Surrogate-model predictions

- SiC, W_C-V_C pair in the +1 charge state, 4H: ML-HSE06 hopping barrier for long-range diffusion 5.05 eV
- Ge, +1 state of Fe(Ge) diffusing via V(Ge), diamond-cubic: ML-predicted r2SCAN energy barrier for diffusion (excluding formation) 1 eV
- anatase TiO2, C atom occupying an O site next to a Sn atom occupying a Ti site: surrogate HSE06 binding energy (positive if they attract) (C_O(+1) + Sn_Ti(0) → C_O–Sn_Ti(+1)) 0.24 eV
- Ga2O3, diffusing Se interstitials in the 0 charge state, β-phase: surrogate r2SCAN migration barrier 0.39 eV
- monoclinic HfO2, tungsten atom occupying a hafnium site paired with interstitial manganese: estimated HSE06 (remark: shallow levels aren't counted) -1/-2 level relative to the VBM 5.01 eV
- bulk 2H-MoS2, Al interstitial in charge state -1: ML-predicted r2SCAN energy barrier for diffusion (excluding formation) 1.32 eV
- HfSiO4 (space group I41/amd), first-neighbour pair formed by a single Sn atom replacing Si and Na substituting for Si: surrogate HSE06 (remark: shallow levels aren't counted) ε(-1/-2) referenced to the valence band edge 2.59 eV
- fluorite CaF2, nearest-neighbour pair of the Ba_Ca substitutional defect and Mg at a site normally held by Ca: surrogate HSE06 reaction energy gain for Ba_Ca(+1) + Mg_Ca(0) → Ba_Ca–Mg_Ca(+1) 0.52 eV
- wurtzite GaN, one Se atom in place of a host N atom directly beside substitutional Be on the Ga site: surrogate HSE06 complex binding energy with E_F at the valence band's top 0.83 eV
- wurtzite AlN (space group P63mc), vacancy of Al next to interstitial N: ML-estimated HSE06 binding energy for v_Al(-2) + N_i(-1) → v_Al–N_i(-3) 1.26 eV
- alpha-quartz SiO2 (space group P3221), B atom occupying a Si site beside an As_Si substitution: surrogate HSE06 binding energy (positive if they attract) (between neutral defects) 3.99 eV
- bixbyite In2O3, empty O lattice site paired with Cu at an interstitial site at nearest-neighbour distance: ML-HSE06 binding energy with the Fermi level at the host's own trapped hole's level -1.32 eV